Surrogate-model predictions

When ThNi2(0001) (P6/mmm) on a Cs2P3(111) (Fmmm) substrate is calculated with ML-r2SCAN+rVV10 (remark: this method failed a lab check: work of separation), the work of separation is 1.1 J/m².

When BaAg5(0001) (P6/mmm) on an Au(100) (Fm-3m) substrate is calculated with ML-r2SCAN+rVV10, the work of separation is 2.4 J/m².

We ran ML-r2SCAN+rVV10 on Pm-3m YbIn(100) on Fd-3m LaNi2(100) and found that its work of separation is 2.7 J/m².

When Cu3Al(001) (Pmmn) on an YZn(110) (Pm-3m) substrate is calculated with ML-r2SCAN+rVV10, the work of separation is 2.8 J/m².

When BaNbO3(100) (Pm-3m) on a CuAl(001) (C2/m) substrate is calculated with ML-r2SCAN+rVV10, the work of separation is 2.2 J/m².

We ran ML-r2SCAN+rVV10 on PdGa(110) (P213) on a V3Sn(100) (Pm-3n) substrate and found that its work of separation is 3.2 J/m².

When Cu(001) on top of ZnTiO3(0001) is calculated with ML-r2SCAN+rVV10 (remark: this method failed a lab check: a work of adhesion's change between two substrates), the work of separation is 1.3 J/m².

We ran ML-r2SCAN+rVV10 on VTc(110) (Pm-3m) on an AuSn4(010) (Ccce) substrate and found that its work of separation is 2.7 J/m².